Machine-learned estimates follow: all values approximate what the named method would give, and none is a calculation or measurement. Some random noise has been added.

Our ML-r2SCAN+rVV10 estimate of the separation energy per unit area (after relaxation, impurity kept on the side that minimizes the energy) for an overlayer of Ni(111) on Pt-ended PtCoO₂(0001) (delafossite structure) with C at 14.6 atoms per nm² at the buried interface (remark: this method has passed no lab check, and failed one on pairs that react) is 5.33 J/m2.
As for Ga(010) on WSi₂(101) (molybdenum disilicide structure) with 1.12 ML of Cl where the two meet (remark: this method has passed no lab check, and failed one on pairs that react), the work of adhesion (energy per area to part the interface into relaxed surfaces, leaving the impurity where the energy is lower) with ML-r2SCAN+rVV10 comes out at 0.78 J/m2.
Evaluating the work of separation (relaxed separated slabs minus the joined interface, per unit area, with the impurity on its preferred side) for Ti(0001) on HfC(001) (rock salt structure) with C at a dose of 2.8e14 cm^-2 where the two meet (remark: not checked against measurements) with ML-r2SCAN gives about 3.08 J/m2.
Note that the ML-r2SCAN segregation energy (final minus initial energy as the dopant leaves the semiconductor interior for the best interface site) for the Gd/Si(001) interface with substitutional Al (remark: an idealized interface) is -1.13 eV.
With ML-r2SCAN, the best-site segregation energy for Mo at an interstitial site at the buried interface of a-Zr₀.₉Al₀.₁O₁.₉₅-covered Si(001) (remark: an idealized interface; a learned potential made the glass) is -0.1 eV.
According to ML-HSE06, the binding energy (positive if they attract) (between neutral defects) for Na$_{\mathrm{i}}$-Bi$_{\mathrm{Si}}$ in diamond cubic Si equals about 0.28 eV.
Entry for the Bi-on-Si substitution where Cd meets Si(001) (remark: an idealized interface): ML-r2SCAN segregation energy (best interface site versus semiconductor bulk, negative values favour pile-up) = -1.91 eV.
For a pair made of an Ag atom occupying a Ga lattice site and an interstitial Fe atom in wurtzite gallium nitride (P6_3mc, #186), the E_bind for neutral defects (positive = bound) expected from ML-HSE06 is 4.05 eV.
For a system consisting of a pair made of a Co-on-Ti substitution and a Sc interstitial defect in anatase titania, the ML-HSE06 binding energy E_b (positive if bound) for neutral pair from neutral constituents is 4.0 eV.
For the interface between Rh(001) and O-ended PdCoO₂(0001) (delafossite structure) containing 1.1e15 Ti atoms per square centimetre (remark: not checked against measurements), the relaxed work of separation (cost per unit area of detaching the film, with the impurity on the more favourable face) expected from ML-r2SCAN is about 5.5 J/m2.
Using ML-r2SCAN+rVV10, we find that the impurity-modified work of separation for Co(0001) on ZrO₂(001) (baddeleyite structure) with S at an areal density of 5.0 nm^-2 between them (remark: this method failed a lab check: a work of adhesion's change between two substrates) is 0.3 J/m2.
